Estimates, from a fitted model

Columns: ML-estimated mean atomic volume [Å^3]; ML-estimated enthalpy of formation from the elements [eV/at.]
Cl6 K3 Y1: 30.9 -2.44
Ce1 Hf1 Zr11 (I4/mmm): 23.8 -0.07
Ca1 Ge1 Hg1: 23.1 -0.50
LiBi2Sb3O11: 12.49 -1.61
Li1 Ni4 O7 Sb1: 9.95 -1.51
MnFeCl6: 23.7 -1.14
HfSi2Rh3: 14.29 -1.00
Cu6 I3 O30 P6 Sc1: 12.73 -1.74
Hg3 Se2: 26.6 -0.17
zinc fluorotitanate (ZnTiF6) (R-3): 12.80 -3.26
C3 Nd2 O15 Sn3: 12.75 -2.24
Br3 Cr3 Cs1 F4 (P31c): 21.8 -2.12
Rb3As2Ag3Se8: 29.3 -0.52
Gd2 I5: 38.8 -1.57
F5 H2 O5 Rb3 S1 Zr1: 15.77 -2.53
Cs3 O4: 24.8 -1.18
Ba1 Ga2 Si2: 22.6 -0.39
As7 Mo2 Na1 Nd4: 22.3 -1.00
B5 F27 H2 La2 Sn2: 13.51 -3.03
NiOs: 12.47 0.08
Au1 Ce1 Na1: 27.9 -0.47
Nb2H6C2S2I8O: 24.9 -0.50
La2GeSnO7: 13.82 -2.93
CsTa4Br11: 28.2 -1.20
NdMn2Cd8: 21.1 -0.12
Si4Pr3Co29Br10 (P4/nmm): 15.81 -0.48
NaNdGe0.01Si0.99O4: 12.78 -3.28
O20 Pr3 Rh3 Te4: 13.27 -1.91
Fe3 Na1: 15.05 0.18
ScPdIn: 19.22 -0.82
La8 Nb7 O22: 13.29 -3.29
Ce4 Nb2 P1 Ru4 Zn8: 18.04 -0.51